Surrogate-model predictions

| compound | theory | remark | ideal work of separation [J m⁻²] |
|---|---|---|---|
| film of Y2BiO2(103) [I4/mmm] on VP(10-10) [P6_3/mmc] | ML-predicted r²SCAN+rVV10 | - | 1.1 |
| film of Nb(110) [Im-3m] on SrMg2N2(0001) [P-3m1] | ML-predicted r²SCAN+rVV10 | this method failed a lab check: work of separation | 1.7 |
| Fm-3m Pd(110) on P212121 Ag2SiO3(001) | ML-predicted r²SCAN+rVV10 | this method failed a lab check: work of separation | 2.1 |
| film of Ni(110) [Fm-3m] on MoTe2(0001) [P6_3/mmc] | ML-predicted r²SCAN+rVV10 | this method failed a lab check: work of separation | 1.5 |
| film of CuGaO2(01-12) [R-3m] on Li3TaO4(001) [C2/c] | ML-predicted r²SCAN+rVV10 | - | 1.5 |
| Pmmn RuB2(110) on I4/mmm In(110) | ML-predicted r²SCAN+rVV10 | - | 1.9 |
| film of MoC(10-10) [P-6m2] on As2S3(010) [P2_1/c] | ML-predicted r²SCAN+rVV10 | this method failed a lab check: work of separation | 1.1 |
| P63/mmc Zn(0001) on Immm K2PtS2(011) | ML-predicted r²SCAN+rVV10 | this method failed a lab check: work of separation | 0.6 |
| film of LaPd3(111) [Pm-3m] on Ti3O(0001) [P-31c] | ML-predicted r²SCAN+rVV10 | - | 3.8 |
| Pm-3m PdCu3(100) on Pnma IrGe(011) | ML-predicted r²SCAN+rVV10 | - | 2.9 |
| film of Hf(0001) [P6_3/mmc] on Ni3S2(10-11) [R32] | ML-predicted r²SCAN+rVV10 | - | 3.7 |
| film of Y4C5(010) [Pbam] on LaPd3(110) [Pm-3m] | ML-predicted r²SCAN+rVV10 | - | 2.8 |
| film of Nb3Ge(111) [Pm-3n] on VTc(111) [Pm-3m] | ML-predicted r²SCAN+rVV10 | - | 5.8 |
| film of KLaO2(10-14) [R-3m] on KF(100) [Fm-3m] | ML-predicted r²SCAN+rVV10 | - | 0.8 |
| ZrO2(101) (tetragonal zirconia type)–Al(001) interface | ML-predicted r²SCAN+rVV10 | this method failed a lab check: a work of adhesion's change between two substrates | 0.9 |
| film of LaZn(111) [Pm-3m] on Ca2AsI(0001) [R-3m] | ML-predicted r²SCAN+rVV10 | this method failed a lab check: work of separation | 0.6 |
| film of Ir3Si4(100) [Pnma] on AgAuF4(100) [I4/mcm] | ML-predicted r²SCAN+rVV10 | this method failed a lab check: work of separation | 3.9 |
| film of HoTl(110) [Pm-3m] on MoO3(100) [Pnma] | ML-predicted r²SCAN+rVV10 | this method failed a lab check: work of separation | 3.1 |
| Cmcm TaB(111) on C2/c Cu6Sn5(001) | ML-predicted r²SCAN+rVV10 | - | 3 |
| film of ScPd3(111) [Pm-3m] on NbPd3(112) [I4/mmm] | ML-predicted r²SCAN+rVV10 | - | 4.1 |
| film of Rb2PtCl6(100) [Fm-3m] on TlAlF4(001) [P4/mmm] | ML-predicted r²SCAN+rVV10 | - | 0.2 |
| film of Ta2N(11-2-1) [P-31m] on GaGeTe(0001) [R-3m] | ML-predicted r²SCAN+rVV10 | this method failed a lab check: work of separation | 1.1 |
| film of Pt(100) [Fm-3m] on LaRu2(100) [Fd-3m] | ML-predicted r²SCAN+rVV10 | - | 4.6 |
| film of ScSe(100) [Fm-3m] on La2O2S(01-11) [P-3m1] | ML-predicted r²SCAN+rVV10 | this method failed a lab check: work of separation | 1.2 |
| film of FeCo(110) [Pm-3m] on LaCu2(0001) [P6/mmm] | ML-predicted r²SCAN+rVV10 | - | 3 |
| film of Nb2AlC(0001) [P6_3/mmc] on ZrTe2(0001) [P-3m1] | ML-predicted r²SCAN+rVV10 | - | 2 |
| film of PdAs2(111) [Pa-3] on AuZn(111) [Pm-3m] | ML-predicted r²SCAN+rVV10 | - | 2 |
| P42/mmc PtS(100) on R3m InSe(0001) | ML-predicted r²SCAN+rVV10 | - | 0.6 |
| film of Ta5Si3(101) [I4/mcm] on MoO2(101) [P4_2/mnm] | ML-predicted r²SCAN+rVV10 | - | 3.6 |
| film of LaGa2(0001) [P6/mmm] on PtSi(101) [Pnma] | ML-predicted r²SCAN+rVV10 | - | 3 |
| film of Pb2ZrTiO6(100) [I4mm] [perovskite (110)] on WSe2(0001) [P6_3/mmc] | ML-predicted r²SCAN+rVV10 | - | 0.4 |
| pseudobrookite-structured Ta3N5(011)–Ce(001) interface | ML-predicted r²SCAN+rVV10 | this method failed its lab check | 3 |